Machine-learning estimates, not calculations

[ML-predicted HSE06] baddeleyite-type HfO2, nearest-neighbor pair of an extra, interstitial Be atom and W at a Hf site (remark: shallow levels aren't counted): transition level above valence band (+3/+2) = 2.95 eV
[surrogate HSE06] 4H-SiC, beryllium at a carbon site next to sulfur substituting for silicon (remark: shallow levels aren't counted): transition level above valence band (0/-1) = 3.08 eV
[estimated HSE06] silicon, complex of the Cu interstitial and a single Sb atom replacing Si at nearest-neighbour separation (remark: shallow levels aren't counted): transition level above valence band (+1/0) = 0.89 eV
[ML-HSE06] 2H-WSe2, Re atom occupying a W site paired with an extra, interstitial Cr atom (remark: shallow levels aren't counted): transition level above valence band (+1/0) = 1.32 eV
[ML-predicted HSE06] 2H-WS2, Al on W's site next to Ga on W's site (remark: shallow levels aren't counted): transition level above valence band (-2/-3) = 0.98 eV
[ML-hybrid DFT (HSE06)] α-quartz GeO2 (space group P3121), defect pair of Mn incorporated on the Ge sublattice and a vanadium interstitial defect (remark: shallow levels aren't counted): E(3+/2+) - E_VBM = 0.45 eV
[ML-estimated HSE06] cubic Y2O3, substitutional W on the Y site directly beside one C atom in place of a host Y atom (remark: shallow levels aren't counted): E(-2/-3) − E_VBM = 4.8 eV
[ML-HSE06] monoclinic ZrO2, 1NN complex of the H interstitial with one Be atom in place of a host Zr atom (remark: shallow levels aren't counted): thermodynamic +1/-1 level above the valence band = 1.19 eV
[ML-HSE06] wurtzite ZnO (space group P63mc), Ti on the Zn sublattice as a nearest neighbour of interstitial Li (remark: shallow levels aren't counted): location of ε(+3/+2) above the valence band edge = 1.86 eV
[surrogate HSE06] zinc-blende SiGe (space group F-43m), 1NN complex of an extra C atom between lattice sites with a single Al atom replacing Ge, an ordered alloy (remark: shallow levels aren't counted): location of ε(+1/0) above the valence band edge = 0.09 eV
[ML-estimated HSE06] hafnon, HfSiO4, nearest-neighbor pair of substitutional Ti on the Hf sublattice and a Se_O substitution (remark: shallow levels aren't counted): transition level above valence band (0/-1) = 3.9 eV
[ML-HSE06] wurtzite GaN, F-on-N substitution paired with an empty N lattice site at nearest-neighbour distance (remark: shallow levels aren't counted): position of the +1/0 level above the VBM = 2.98 eV
[surrogate HSE06] BN (space group F-43m), 1NN complex of a vacancy on the N sublattice with the Cd-on-B substitution (remark: shallow levels aren't counted): (+2/+1) level measured from the valence band maximum = 1.05 eV
[ML-HSE06] α-Al2O3, first-neighbour pair formed by one Sc atom in place of a host Al atom and Hf occupying one Al site (remark: shallow levels aren't counted): -2/-3 level, VBM-referenced = 7.92 eV
[ML-HSE06] alpha-SnO (space group P4/nmm), P at a site normally held by Sn adjacent to a vacancy on the O sublattice (remark: shallow levels aren't counted): +1/-1 ionization level above the VBM = 0.57 eV
[ML-predicted HSE06] HfZrO4 (space group Pc), complex of the Na_i defect and the As-on-Hf substitution at nearest-neighbour separation, an ordered alloy (remark: shallow levels aren't counted): ε(+2/0) referenced to the valence band edge = 3.27 eV